crystal	functional	E_v(Mg3Sb2) - E_v(BaTe3) [eV]
α-Mg3Sb2(10-11)/tetragonal BaTe3(100) heterojunction	ML-r2SCAN+rVV10 with HSE06 band edges	1.1